# Surrogate-model predictions for known or invented materials (not first-principles results)

At the ML-r2SCAN level, LaNi4Te (space group Cmmm) shows a room-temperature resistivity of 41.1 micro-ohm cm. According to ML-PBEsol + SOC, MgInAgAu (space group P4₂/nnm) has a room-temperature resistivity of 8.0 micro-ohm cm.